Surrogate-model predictions for materials that may not exist:

At the ML-DFT (r2SCAN) level, Mg10Si3O14F4 (space group Pnnm) (at 300 K) shows an anharmonic phonon linewidth as a percentage of phonon frequency (weighted by heat capacity) of 1.1.